These calculated values have been blurred a little, so none is exact.

For a Ta(Mo)-N(S) pair in molybdenite (MoS2) (P6_3/mmc), the (-/2-) charge transition level below the CBM expected from approximate DFT-HSE06 is 0.34 eV.
Entry for phosphorus substituted for germanium on the film side of the interface between amorphous Ti0.50(Si,Ge)0.50 and the Si0.5Ge0.5 substrate (sample 3, site 3, surrounded by 5 Ti and 2 Ge): approximate HSE06 + spin-orbit coupling segregation energy with respect to a bulk site = -1.9 eV.
For MgSe0.5625Te0.4375/InP0.5625Sb0.4375, pseudomorphic on MgSe0.5625Te0.4375(110) (remark: this method failed a lab check: barrier for electrons), the conduction band offset ΔEc (positive if lower in MgSe0.5625Te0.4375) expected from approximate HSE06 + spin-orbit coupling is -0.96 eV.
Next is diffusion of interstitial He in α-quartz GeO2 (q = 0), where approximate DFT-HSE06 puts the migration barrier height along [0 0 1] at 0.03 eV.
We consider Ba(Zr) in m-ZrO2 (remark: the host may rearrange around Ba_Zr(0)), for which the approximate DFT-HSE06 (0/2-) charge transition level below the CBM is about 4.08 eV.
